ML-r2SCAN predicts that Ca2AlF7 [Pnma] has an electron polaron effective mass of 1.66 m₀.

ML-r2SCAN gives CaMgSi2O6 [C2/c] an electron polaron effective mass of 0.67 m₀.

ML-r2SCAN predicts that Li3Al(GdO3)2 [P-1, triclinic] has an electron polaron effective mass of 9.0 m₀.

ML-r2SCAN gives Ag2ZrTeS6 [R3] an electron polaron effective mass of 0.58 m₀.

ML-r²SCAN+rVV10 and r²SCAN predicts that BaCd2GeP6 [P-1, triclinic] has an electron polaron effective mass of 0.403 m₀.

ML-r²SCAN+rVV10 and r²SCAN gives the strontium silver arsenide SrAgAs [P63/mmc, hexagonal] an electron polaron effective mass of 0.070 m₀.

ML-r2SCAN predicts that LuCo(CN)6 [P63/mmc] has an electron polaron effective mass of 2.69 m₀.

ML-r²SCAN+rVV10 and r²SCAN gives Tl3AsSe3 (thallium arsenic selenide) [R3m, rhombohedral] an electron polaron effective mass of 0.341 m₀.